As₂Ni₃Sc (C2/m)
functional: ML-DFT-r2SCAN
K0: 154 GPa

Mo (molybdenum) (Im3̄m), W at infinite dilution
functional: ML-DFT-r2SCAN
solution energy E_sol (elemental solute reference): -0.18 eV

Ba3(AsO4)2 (R-3m), N on O's site
functional: ML-DFT-HSE06
remark: further charges may be stable
(0/−) level relative to the valence band maximum: 2.82 eV

MgAlPO (I-4m2), (001) surface, from the bulk band edges
functional: ML-DFT-r2SCAN
ionization potential (IP): 5.32 eV

gittinsite (CaO₇Si₂Zr), arsenic-on-silicon substitution (As_Si)
functional: ML-r2SCAN with HSE06 band edges
remark: further charges may be stable
(+/0) level relative to the valence band maximum: 4.18 eV

amorphous Al0.9Tm0.1O1.5 on 4H-SiC
functional: ML-r2SCAN with hybrid band edges
remark: a learned potential made the glass; this method failed a lab check; 4f levels left out
electron tunneling barrier: 0.94 eV

PaRb₂ScSe₄ (P2/m)
functional: ML-r2SCAN+rVV10
estimated VBM–CBM gap: 0.00 eV

Na2MoO4 (Fd-3m)
functional: ML-DFT-r2SCAN
remark: without LO-TO splitting
top zone-centre optical mode: 919 cm⁻¹

MnRhGe (Fddd), neutral Rh vacancy, Rh-rich
functional: ML-DFT-r2SCAN
E_f: 1.63 eV

Pbcn Mo2C(111) on I4/m Nb5Te4(100)
functional: ML-r2SCAN+rVV10
remark: this method failed a lab check
work per unit area to separate the interface into two free surfaces: 1.85 J/m^2

Sr3Ca5Te8 (R-3m), at 300 K
functional: ML-r2SCAN+rVV10
lattice contribution to thermal conductivity in the isotopically pure limit: 6.5 W/(m K)

B₂CaO₆Y (R3̄)
functional: ML-DFT-r2SCAN
free-carrier plasma frequency: 1.06 eV

BiScO₃/LaAlO₃ heterojunction, (001) orientation, at the in-plane lattice constant of CaZr₀.₅Ti₀.₅O₃
functional: an ML model of a dielectric-dependent hybrid+SOC
remark: this method failed a lab check
valence band offset (BiScO₃ relative to LaAlO₃): 0.96 eV

amorphous Nb42Zr35Hf23 oxide
functional: ML-r2SCAN+rVV10
remark: a learned potential made the glass
Young's modulus of elasticity: 110 GPa

LaNPt (I4/mmm)
functional: ML-DFT-r2SCAN
resistivity ρ at 300 K: 25.1 μΩ·cm

glassy Ti₄₇Sb₇Te₄₆ (at.%)
functional: ML-r2SCAN+rVV10
remark: a learned potential made the glass
formation energy relative to the pure elements: -0.43 eV atom⁻¹

C₂LiO₆Rh (Cc)
functional: ML-DFT-r2SCAN
electron band mass: 3.1 m0

glassy HfO₂–Al₂O₃–In₂O₃ (75.8 mol% HfO₂, 13 mol% Al₂O₃, 11.2 mol% In₂O₃)
functional: ML-r2SCAN+rVV10
remark: a learned potential made the glass
Young's modulus of elasticity: 143 GPa

MoO₃(100) with a K(110) overlayer
functional: ML-r2SCAN+rVV10 with HSE06 band edges
Schottky barrier to the conduction band: 0.26 eV

Al₂F₂O₄Sn (Pnma), nickel-on-tin substitution (Ni_Sn), at the defect's most favorable μ limit
functional: ML-r2SCAN with HSE06 band edges
remark: further charges may be stable
formation energy with the Fermi level at midgap: 1.63 eV

alpha-aluminium, Zn at infinite dilution
functional: ML-DFT-r2SCAN
solution energy E_sol (elemental solute reference): 0.18 eV

FrSmSe2 (francium samarium selenide) (R-3m), magnesium incorporated on the samarium sublattice
functional: ML-DFT-HSE06
remark: further charges may be stable; 4f levels left out
(0/−) level relative to the valence band maximum: 0.41 eV

Mg₂O₇V₃(010) slab (P1̄)
functional: ML-DFT-r2SCAN
ionization potential (IP): 3.77 eV

LiBeGaAs2 (P-4m2)
functional: ML-DFT-HSE06
estimated VBM–CBM gap: 1.35 eV